Estimates from a network trained on simulations for known or invented materials (not simulated directly)

Crystal	Space group	Case	Method	Remark	Ionisation energy [eV]
GaInAs2	Pmc2_1	(110) surface	ML-r2SCAN+rVV10	-	5.15
Pb3TiO8	R-3m	(0001) surface	ML-r2SCAN+rVV10	-	8.13
Mg23PbN16	P1	(11-1) surface	ML-DFT (r2SCAN)	-	3.35
Ni2Fe3WP6O24	R3	(10-17) surface	ML-r2SCAN+U	-	7.15
LiAg2VO4	P-1	(100) surface	ML-DFT (r2SCAN)	-	5.82
Re3S4F	C2/m	(110) surface	ML-r2SCAN+rVV10	-	6.18
TlDyRb4I4F4	P2/c	(010) surface	ML-r2SCAN+rVV10	4f levels left out	5.55
C15H17ClN2O	P-1	(011) surface	ML-r2SCAN+rVV10	-	5.46